A fitted model's guesses (not calculations)

Compound & Symmetry & Case & Method & Remark & Result \\
\hline
BaAs4(001) & No. 14 & from the bulk band edges & ML-HSE06 hybrid DFT & - & valence band maximum below the vacuum level 3.88 eV \\
KLaO2 & No. 194 & - & ML-r2SCANh & - & electronic contribution to the dielectric constant 3.36 \\
amorphous La65Ta35 & - & - & ML-r2SCAN+rVV10 & a learned potential made the glass & density 8.41 g/cm³ \\
ZrCrFe2Cu2S8 & No. 24 & - & ML-r2SCAN meta-GGA & - & K_0 84 GPa \\
film of SrGe on GaN(10-10) & - & - & ML-r2SCAN meta-GGA & - & interfacial energy σ 1.00 J/m^2 \\
LaRh on a-HfO2 & - & - & ML-r2SCAN meta-GGA & a learned potential made the glass & unrelaxed W_sep 2.75 J/m^2 \\
SrInFeTe2O9 & No. 15 & Fe(i) & ML-DD-RSH-CAM & further charges may be stable & (0/+) charge transition level above the VBM 3.09 eV \\
In0.0625Al0.5625Ga0.375As/In0.125Al0.625Ga0.25As0.625Sb0.375 heterojunction, (001) orientation, at the in-plane lattice constant of InP & - & - & ML-HSE06 with spin–orbit coupling & this method failed a lab check & band offset CBM(In0.125Al0.625Ga0.25As0.625Sb0.375) − CBM(In0.0625Al0.5625Ga0.375As) 0.22 eV \\
Cr(110)/CaF2(110) (fluorite structure) interface & - & - & ML-r2SCAN+rVV10 with HSE06 band edges & - & n-type Schottky barrier 3.27 eV \\
Zr2WO7 & No. 12 & - & ML-HSE06 hybrid DFT & - & electronic contribution to the dielectric constant 4.19 \\
CaY9Zn3Cu6 & No. 10 & - & ML-r2SCAN meta-GGA & - & plasma frequency 2.88 eV \\
film of ZrOs2 on c-BN(001) & - & - & ML-r2SCAN meta-GGA & - & interfacial energy σ 3.34 J/m^2 \\